# Values estimated by a neural network for materials that may not exist

Task: estimate the ML-DFT (r2SCAN) result for dilute-limit Ta incorporation in bcc chromium.
Answer: E_sol relative to the pure solute element 0.6 eV